Machine-learning estimates (not calculations):

Calculations on CdSe (0001) contacted by Sn with ML-r2SCAN with HSE06 band edges (remark: this method failed a lab check) yield an n-type Schottky barrier height of -0.18 eV.

Calculations on monoclinic Fe1 Mn3 Si3 (C2/m, #12) with ML-r2SCAN meta-GGA yield a bulk modulus K of 143 GPa.

With ML-r2SCAN+rVV10, we obtain for glassy In$_{0.72}$Sn$_{0.18}$W$_{0.1}$O$_{1.74}$ (remark: a learned potential made the glass) a Young's modulus of 103 GPa.

With ML-r2SCAN meta-GGA, we obtain for amorphous Si59Y18B14Al9 oxide (remark: a learned potential made the glass) a zero-frequency dielectric constant of 6.25.

With ML-r2SCAN meta-GGA, we obtain for rhombohedral Ge2 Ir3 Mg3 Sr1 (R-3m, #166) a ρ(300 K) of 26.4 micro-ohm cm.

With ML-HSE06 hybrid DFT, we obtain for NaCrSnTe4 (Pm) a predicted band gap of 0.00 eV.

Calculations on RbTlP2O7 (P42/m) with ML-r2SCAN meta-GGA yield an effective mass of a hole (m*$_{h}$) of 4.1 m0.

Calculations on a (11-20) slab of rhombohedral Ca3 Rh8 Tm1 (R3m, #160) with ML-r2SCAN meta-GGA yield a surface formation energy of 1.72 J/m^2.

Calculations on melt-quenched amorphous B$_{12}$Ni$_{31}$P$_{24}$W$_{33}$ with ML-r2SCAN meta-GGA (remark: a learned potential made the glass) yield a density ρ of 11.58 g/cm^3.

Calculations on the (10-1) surface of BiYS3 (P21/m) with ML-RPBE yield a RPBE ΔE$_{ads}$(*N) of 1.62 eV.

Calculations on NbSi/amorphous HfO$_{2}$ with ML-r2SCAN meta-GGA (remark: a learned potential made the glass) yield an unrelaxed work of separation of 1.71 J/m^2.

Calculations on AlN (0001) contacted by NbO with ML-r2SCAN meta-GGA yield an interfacial energy per unit area (γ$_{int}$) of -1.02 J/m^2.

With ML-r2SCAN with HSE06 band edges, we obtain for a Cl substitutional on S in hexagonal S1 Zn1 (P6$_{3}$mc, #186) (in the growth regime where the defect forms most readily) (remark: further charges may be stable) a defect formation energy E^f for a mid-gap Fermi level of 0.22 eV.

Calculations on tetragonal Ge4 O12 Sr2 Zr1 (P4/nbm, #125) with ML-r2SCANh yield an ε$_{∞}$ of 3.23.

Calculations on rhombohedral F4 Mn7 Pb1 Zr12 (R3m, #160) with ML-r2SCAN meta-GGA yield an E$_{f}$ of -0.86 eV atom⁻¹.

Calculations on a Zn$_{3}$Mo$_{2}$O$_{9}$ (001) (P2$_{1}$/m)/Pb$_{2}$O$_{3}$ (100) (P2$_{1}$/c) junction with ML-r2SCAN+rVV10 with HSE06 band edges yield a VBM of Zn$_{3}$Mo$_{2}$O$_{9}$ relative to Pb$_{2}$O$_{3}$ of -0.62 eV.

Calculations on monoclinic Ga1 O6 Ta1 Zn2 (C2/c, #15) with ML-r2SCAN meta-GGA yield a CBM effective mass of 0.44 m0.

With ML-r2SCAN+rVV10 with HSE06 band edges, we obtain for a BiInO$_{3}$ (010) (Pna2$_{1}$)/Co$_{3}$O$_{4}$ (110) (Fd-3m) junction, fit 2 a VBM of BiInO$_{3}$ relative to Co$_{3}$O$_{4}$ of -0.50 eV.

With ML-r2SCAN meta-GGA, we obtain for the a-SiO$_{2}$/a-HfO$_{2}$ interface with Ag–Sr oxide interlayer (cation ratio 75:25) (remark: a learned potential made the glass; this method failed a lab check; the HfO2 is largely crystalline) a Vth change of -1.058 V.

With ML-r2SCAN meta-GGA, we obtain for glassy Al$_{0.49}$Si$_{0.46}$Y$_{0.05}$O$_{x}$N$_{y}$ (N/(N+O) = 0.4) (remark: a learned potential made the glass) a predicted band gap including tail states of 3.35 eV.

With ML-r2SCAN with HSE06's shift, we obtain for glassy As$_{7}$Se$_{44}$Te$_{49}$ (remark: a learned potential made the glass; this method failed a lab check) a predicted Tauc bandgap E$_{g}$ of 0.74 eV.

Calculations on Fm-3m ScAs(100) on Cmcm La3TaO7(001), fit 2 with ML-r2SCAN+rVV10 (remark: this method failed a lab check) yield an interface separation energy of 1.09 J/m^2.

With ML-r2SCAN with HSE06 band edges, we obtain for ZnTe (001) contacted by YRh$_{5}$ (remark: this method failed a lab check) an n-type Schottky barrier height of 1.07 eV.

Calculations on the (111) surface of LiCo2O4 (C2/c) with ML-r2SCAN+U+rVV10 yield a surface formation energy of 1.54 J/m^2.